Values estimated by a neural network for known or invented materials (not first-principles results).

Calculations on Mg16S15Br [I-43m, no. 217] with ML-r²SCAN yield an estimated band-gap energy of 0.00 eV.